Machine-learning estimates for known or invented materials (not simulated directly).

Zr3TiFe4 [Pm-3m], neutral Fe vacancy, Fe-rich by ML-DFT (r2SCAN) -> E_f 0.85 eV
ScVO4(101) (I4_1/amd) grown on Bi2SiO5(110) (Cmc2_1), fit 2 by ML-r2SCAN+rVV10 with HSE06 band edges -> valence band offset Ev(film) − Ev(substrate) -0.85 eV
CoTiAs [F-43m, no. 216] by ML-HSEsol -> ion-clamped dielectric constant 16.0
BaCa4Ge2N6 [C2/m] by ML-DFT (r2SCAN) -> average electron effective mass 0.45 m_0
SrHf0.5Ti0.5O3/Ba0.5Pb0.5TiO3 on LaScO3(001) by an ML model of a dielectric-dependent hybrid + spin-orbit coupling (remark: this method failed a lab check) -> conduction band offset Ec(second layer) − Ec(first layer) -1.08 eV
InxGa1−xSb (x = 0.125)/InxAl1−xAs (x = 0.3125) interface, pseudomorphic on AlSb(110) by ML-HSE06 + spin-orbit coupling (remark: this method failed a lab check) -> valence band offset Ev(first layer) − Ev(second layer) 0.70 eV
AuCo gate electrode on amorphous ZrO2 by ML-DFT (r2SCAN) (remark: a learned potential made the glass) -> work of adhesion Wad for rigid separation 0.76 J m-2
C3H4BeIN3S [P2_1/c, no. 14] by ML-r2SCAN+rVV10 -> valence-band hole effective mass 4.7 m_0
SiC0.27N0.081 glass (mass density 2.298 g cm⁻³) by ML-DFT (r2SCAN) (remark: a learned potential made the glass) -> static relative permittivity εr 16.5
GaKGeO4 [Imma, no. 74] by ML-DFT (r2SCAN) -> isotopically pure average lattice thermal conductivity at 300 K (r2SCAN, BTE) 5.2 W/mK
AgNiNb6Ti6 [Immm, no. 71] by ML-DFT (r2SCAN) -> predicted energy band gap 0.00 eV
GaAs/GaAs1−xPx (x = 0.1875) interface, pseudomorphic on InAs0.25P0.75(001) by ML-HSE06 + spin-orbit coupling (remark: this method failed a lab check) -> conduction band offset Ec(second layer) − Ec(first layer) 0.10 eV
Sr2YTaO6 [P21/c], (010) surface by ML-DFT (r2SCAN) -> surface energy per unit area 1.31 J m-2
Cs2PtCl6(110) (Fm-3m) grown on As2Se3(010) (P2_1/c) by ML-r2SCAN+rVV10 with HSE06 band edges -> valence band offset Ev(film) − Ev(substrate) -2.09 eV
HfAgCsSe2S [Pnma, no. 62] by ML-r2SCAN+rVV10 -> bulk modulus 38.1 GPa
Sb(01-12)/ML SnSe2 contact by ML-r2SCAN+rVV10 -> work of adhesion W_adh for rigid separation 0.38 J m-2
Pt alloyed with I (T = 600 K) by ML-DFT (r2SCAN) -> free energy of solute segregation to grain boundaries -1.03 eV
amorphous W38Zr30P26Ga6 oxide by ML-DFT (r2SCAN) (remark: a learned potential made the glass) -> static relative permittivity εr 9.8
AuZrHfC [P-6m2, no. 187] by ML-DFT (r2SCAN) -> predicted energy band gap 0.00 eV
Pb in Au at 750 K by ML-DFT (r2SCAN) -> free energy of solute segregation to grain boundaries -0.45 eV
KxNa1−xNbO3 (x = 0.5)/SrHfxGe1−xO3 (x = 0.5) interface, pseudomorphic on K0.5Na0.5NbO3(001) by an ML model of a dielectric-dependent hybrid + spin-orbit coupling (remark: this method failed a lab check) -> conduction band offset Ec(second layer) − Ec(first layer) 3.58 eV
Fm-3m Li2S(111) on Fd-3m CoAl2O4(111) by ML-r2SCAN+rVV10 (remark: this method failed a lab check) -> interface separation energy 1.22 J m-2
amorphous Ge51As9Si11Se29 by ML-r2SCAN+D3 (remark: a learned potential made the glass) -> predicted gap without tail states 1.31 eV
tantalum silicon tellurium oxide glass (Ta0.73Si0.14Te0.13O2.365) by ML-r2SCAN+rVV10 (remark: a learned potential made the glass) -> mass density 6.50 g/cm^3